Estimates for ideal, clean interfaces

{"compound": "barium stannate (100)/lanthanum oxyfluoride (100) interface", "method": "surrogate r²SCAN+rVV10", "work of separation [J/m2]": 1.5}
{"compound": "iron(II,III) oxide (100)/monoclinic gallium oxide (100) interface", "method": "surrogate r²SCAN+rVV10", "remark": "this method failed a lab check: work of separation", "work of separation [J/m2]": 1.6}
{"compound": "zinc fluoride (110)/silver molybdate (110) interface", "method": "surrogate r²SCAN+rVV10", "work of separation [J/m2]": 0.7}
{"compound": "rhombohedral alumina(01-12)/Sr3BiN(110) interface", "method": "surrogate r²SCAN+rVV10", "work of separation [J/m2]": 1.5}
{"compound": "tantalum dioxide (100)/magnesium sulfide (100) interface", "method": "surrogate r²SCAN+rVV10", "remark": "this method failed a lab check: work of separation", "work of separation [J/m2]": 0.5}
{"compound": "Fm-3m AgBr(100) on C2/m Al2O3(100)", "method": "surrogate r²SCAN+rVV10", "work of separation [J/m2]": 0.4}
{"compound": "ytterbium disilicide (11-20)/dizirconium silicide (211) interface", "method": "surrogate r²SCAN+rVV10", "work of separation [J/m2]": 2.6}
{"compound": "bismuth ferrite (11-20)/AlGaAs2(100) [zincblende (110)] interface", "method": "surrogate r²SCAN+rVV10", "work of separation [J/m2]": 1.9}
{"compound": "P63/mmc TaS2(0001) on Pnma Sn2S3(001)", "method": "surrogate r²SCAN+rVV10", "remark": "this method failed a lab check: work of separation", "work of separation [J/m2]": 0.3}
{"compound": "I4/mcm Mo2B(211) on Pm-3m CsAu(110)", "method": "surrogate r²SCAN+rVV10", "remark": "this method failed a lab check: work of separation", "work of separation [J/m2]": 1.3}
{"compound": "P6/mmm NdGa2(0001) on Pm-3m RuAl(111)", "method": "surrogate r²SCAN+rVV10", "work of separation [J/m2]": 4.7}
{"compound": "Pbcn W2C(111) on Fm-3m TbN(100)", "method": "surrogate r²SCAN+rVV10", "remark": "this method failed a lab check: work of separation", "work of separation [J/m2]": 3.2}